Neural-network predictions for possibly hypothetical materials.

Q: What does ML-r2SCAN give for Zr5Bi3O (space group #193)?
A: The predicted band gap is 0.00 eV.

Task: estimate the ML-r2SCAN result for MgPt3Nb4 (space group I4/mmm).
Answer: predicted band gap 0.00 eV